- Ni2In–BeTe(110) interface: ML-r2SCAN meta-GGA areal energy density of the interface 0.4 J/m2
- VPt3–α-Ga2O3(0001) interface: ML-r2SCAN meta-GGA areal energy density of the interface 1.5 J/m2
- WIr on InAs(110): ML-r2SCAN meta-GGA areal energy density of the interface 1.3 J/m2
- AuCu–β-Ga2O3(010) interface: ML-r2SCAN meta-GGA areal energy density of the interface 1.9 J/m2
- WRh3 on InGaAs2(110): ML-r2SCAN meta-GGA areal energy density of the interface 0.7 J/m2
- ZrZn on SiGe(110): ML-r2SCAN meta-GGA areal energy density of the interface -0.1 J/m2
- Hf2Ga–AlP(001) interface: ML-r2SCAN meta-GGA areal energy density of the interface 0.3 J/m2
- Au3In on H-terminated diamond(001): ML-r2SCAN meta-GGA areal energy density of the interface 0.6 J/m2
- Ca5Ag3–Si(001) interface, with Cl segregated at the interface: ML-r2SCAN meta-GGA areal energy density of the interface -0.8 J/m2
- V2C–InAlAs2(110) interface: ML-r2SCAN meta-GGA areal energy density of the interface 1.6 J/m2
- NbGe2 on InGaP2(001): ML-r2SCAN meta-GGA areal energy density of the interface 1.0 J/m2
- Zr3Au–AlN(10-10) interface: ML-r2SCAN meta-GGA areal energy density of the interface 1.4 J/m2